Learned estimates of DFT results for possibly hypothetical materials (not simulated directly).

* hexagonal Ra3NiSb2O9 (space group P6_3mc, no. 186): ML-r²SCAN+U shifted to the HSE06 gap refractive index at 589 nm 2.04
* triclinic KSiICl5 (space group P-1, no. 2): ML-r²SCAN shifted to the HSE06 gap refractive index at 589 nm 1.86
* triclinic Sr6At3NO4F6 (space group P-1, no. 2): ML-r²SCAN shifted to the HSE06 gap+SOC refractive index at 589 nm 1.88
* orthorhombic Ca3In2WO9 (space group Immm, no. 71): ML-r²SCAN shifted to the HSE06 gap refractive index at 589 nm 2.08
* trigonal BaMnIrO6 (space group P-31c, no. 163): ML-r²SCAN+U shifted to the HSE06 gap refractive index at 589 nm 2.89
* monoclinic Am(OH)2Cl (space group P2_1/m, no. 11): ML-r²SCAN shifted to the HSE06 gap refractive index at 589 nm 1.88
* CuTiF6 (space group I4/mmm): ML-r²SCAN+U shifted to the HSE06 gap refractive index at 589 nm 1.53
* PbBiAl2O5F (space group P42/m): ML-r²SCAN shifted to the HSE06 gap+SOC refractive index at 589 nm 2.10